Surrogate-model predictions for materials that may not exist (not simulated directly)

We ran ML-r²SCAN on scandium dissolved at low concentration in Zr (zirconium) (space group P6$_3$/mmc) and found that its enthalpy of solution from the pure element is -0.02 eV. When Sn$_{0.8}$Lu$_{0.2}$O$_{1.9}$ on GaN is calculated with ML-r2SCAN with hybrid band edges (remark: a learned potential made the glass; this method failed a lab check), the conduction-band offset (Sn$_{0.8}$Lu$_{0.2}$O$_{1.9}$ minus GaN) is -0.90 eV. We ran ML-HSE on the point defect V$_\text{Mn}$ in MnGe$_2$Se$_4$ (space group Ama2) (remark: further charges may be stable) and found that its (+/0) thermodynamic transition level above the valence band edge is 0.12 eV. We ran ML-r²SCAN on Ca$_2$MgRh$_4$Bi$_3$ (space group P3) and found that its estimated E$_{gap}$ is 0.00 eV. We ran ML-r2SCAN+rVV10 with HSE06 band edges on α-In$_2$Se$_3$ monolayer (tetrahedral In down)/NiAl(110) (remark: this method failed a lab check) and found that its n-SBH is 0.56 eV. When Sr$_2$Cu$_3$As$_4$ (space group P$\bar{4}$m2) is calculated with ML-r²SCAN, the shear modulus is 34.3 GPa. When the Mg$_2$Zn(0001) surface (space group P6$_3$/mmc) is calculated with ML-r2SCAN+rVV10, the surface energy per unit area is 0.80 J m⁻². When Ca$_8$SiGe$_3$IrPt$_3$ (space group P2$_1$/m) is calculated with ML-r²SCAN, the incompressibility is 58 GPa. When HfCrBi (space group R3m) is calculated with ML-PBEsol + spin-orbit coupling, the intrinsic resistivity at 300 K is 104 micro-ohm cm. When a dilute Ru solute in Pt (space group Fm-3m) is calculated with ML-r²SCAN, the enthalpy of solution from the pure element is -0.08 eV. When the RePd$_3$(0001) surface (space group P$\bar{6}$m2) is calculated with ML-RPBE, the DFT (RPBE) adsorption energy for H* is -0.32 eV. When Rb$_2$SrBeH$_6$ (space group Cmc2$_1$) (calculated at 300 K) is calculated with ML-r²SCAN, the phonon thermal conductivity of the isotopically pure crystal is 1.87 W/m·K. We ran ML-r²SCAN on DyCuMg (space group P$\bar{6}$2m) and found that its intrinsic resistivity at 300 K is 36.7 micro-ohm cm. We ran ML-HSE on Cs$_2$RbMg$_2$Br$_7$ (space group I4/mmm) and found that its estimated E$_{gap}$ is 4.81 eV. When Sr$_4$Ru$_2$O$_9$ (space group P321) is calculated with ML-r²SCAN, the incompressibility is 95 GPa. We ran ML-r²SCAN on MgPt2Zn2Ga2 (space group R-3m) and found that its estimated E$_{gap}$ is 0.00 eV. We ran ML-r²SCAN on V in contact with HfSiO$_4$ (remark: a learned potential made the glass) and found that its W$_{sep}$ (unrelaxed) is 2.49 J m⁻². We ran ML-r2SCAN+rVV10 on C$_4$H$_6$CuN$_6$Na$_2$O$_4$ (space group P2/c) and found that its shear modulus is 12.0 GPa. When a film of Sc(0001) on W$_2$B(101) is calculated with ML-r2SCAN+rVV10 (remark: this method failed a lab check), the ideal work of separation is 4.38 J m⁻². We ran an ML model of the study of adsorption in HSE06+D4 (starting from r2SCAN+rVV10's structures) on Rb2AgNbSe4(010) (space group Fddd, no. 70) and found that its CO adsorption energy (HSE06+D4) is -0.26 eV. We ran ML-r2SCAN+rVV10 on a TaSb$_2$(20$\bar{1}$)/GeSe(100) stack (remark: this method failed a lab check) and found that its ideal work of separation is 0.49 J m⁻². When SrMg$_2$As$_4$P$_{12}$ (space group P$\bar{4}$m2) is calculated with ML-r²SCAN, the estimated E$_{gap}$ is 1.43 eV. We ran ML-r²SCAN on Rb2SnCl2F2 (space group I4/mmm) and found that its α$_V$/3 at 300 K is 30.9 ppm/°C. When a HfRu(110)/Dy$_2$O$_3$(110) stack is calculated with ML-r2SCAN+rVV10 with HSE06 band edges (remark: this method failed a lab check; 4f levels left out), the n-SBH is 1.32 eV. We ran ML-r2SCAN+rVV10 on a SrCaSn(100)/MgO(100) stack (remark: this method failed a lab check) and found that its ideal work of separation is 0.45 J m⁻². When Li2MnAlO6 (space group R-3) is calculated with ML-r2SCAN+U (remark: without LO-TO splitting), the maximum zone-center phonon frequency (no LO-TO splitting) is 780 1/cm. We ran an ML model of a dielectric-dependent hybrid + spin-orbit coupling on the interface of AgNb$_{0.5}$Ta$_{0.5}$O$_3$ with NaSbO$_3$ on CaTiO$_3$(001) (remark: this method failed a lab check) and found that its valence-band offset (AgTa$_{0.5}$Nb$_{0.5}$O$_3$ minus NaSbO$_3$) is 1.96 eV. When the Ti$_5$CdBi$_3$(11$\bar{2}$0) surface (space group P6$_3$/mcm) is calculated with ML-r²SCAN, the work function is 4.06 eV. We ran ML-r2SCAN with hybrid band edges on Ga$_{0.8}$Ta$_{0.2}$O$_{1.7}$ on InGaAs$_2$ (remark: a learned potential made the glass; this method failed a lab check) and found that its conduction-band offset (Ga$_{0.8}$Ta$_{0.2}$O$_{1.7}$ minus InGaAs$_2$) is 1.43 eV. We ran ML-r2SCAN+rVV10 on tungsten-tellurium glass (8 at.% W and 92 at.% Te) (remark: a learned potential made the glass) and found that its modulus of elasticity in tension is 19.9 GPa. We ran ML-r2SCAN+rVV10 with HSE06 band edges on a hexagonal NbN(10$\bar{1}$0)/Li$_3$Sb(100) stack, coincidence cell 3 (remark: this method failed a lab check) and found that its n-SBH is 1.18 eV. We ran ML-r2SCAN with HSE06 band edges on VNi$_2$Ga in contact with AlP(110) (remark: this method failed a lab check) and found that its n-SBH is 0.64 eV.